Output of a DFT surrogate for known or invented materials (not simulated directly)

Pd₂Ga/AlGaN₂ (000-1) metal-semiconductor junction / ML-r2SCAN with HSE06 band edges (remark: this method failed a lab check) / n-type Schottky barrier 2.98 eV
TiNi₃/Ge (100) metal-semiconductor junction / ML-r2SCAN with HSE06 band edges (remark: this method failed a lab check) / n-type Schottky barrier 0.50 eV
Mo₂C/AlGaN₂ (000-1) metal-semiconductor junction / ML-r2SCAN with HSE06 band edges (remark: this method failed a lab check) / n-type Schottky barrier 2.08 eV
VPt₂/Ga₂AsP (110) metal-semiconductor junction / ML-r2SCAN with HSE06 band edges (remark: this method failed a lab check) / n-type Schottky barrier 1.06 eV
CaSi₂/ZnO (0001) metal-semiconductor junction / ML-r2SCAN with HSE06 band edges (remark: this method failed a lab check) / n-type Schottky barrier -0.70 eV
Zr3Ga2 on InAlAs2(001) / ML-r2SCAN with HSE06 band edges (remark: this method failed a lab check) / n-type Schottky barrier 0.46 eV
Nb₂Se₃/ZnO (0001) metal-semiconductor junction / ML-r2SCAN with HSE06 band edges (remark: this method failed a lab check) / n-type Schottky barrier -0.78 eV
W₅Si₃/InAlP₂ (001) metal-semiconductor junction / ML-r2SCAN with HSE06 band edges (remark: this method failed a lab check) / n-type Schottky barrier 1.09 eV
Pd5B2 on ZnSe(001) / ML-r2SCAN with HSE06 band edges (remark: this method failed a lab check) / n-type Schottky barrier 1.14 eV
Co₂Si/AlGaN₂ (0001) metal-semiconductor junction / ML-r2SCAN with HSE06 band edges (remark: this method failed a lab check) / n-type Schottky barrier 1.80 eV
PdBi₂/AlGaN₂ (0001) metal-semiconductor junction / ML-r2SCAN with HSE06 band edges (remark: this method failed a lab check) / n-type Schottky barrier 1.47 eV
PdSb on AlP(001) / ML-r2SCAN with HSE06 band edges (remark: this method failed a lab check) / n-type Schottky barrier 0.85 eV
PdGa/AlGaAs₂ (110) metal-semiconductor junction / ML-r2SCAN with HSE06 band edges (remark: this method failed a lab check) / n-type Schottky barrier 1.03 eV
PdCoO₂/GaP (100) metal-semiconductor junction / ML-r2SCAN with HSE06 band edges (remark: this method failed a lab check) / n-type Schottky barrier 1.13 eV
Sc₃FeC₄/β-Ga₂O₃ (010) metal-semiconductor junction / ML-r2SCAN with HSE06 band edges (remark: this method failed a lab check) / n-type Schottky barrier 0.13 eV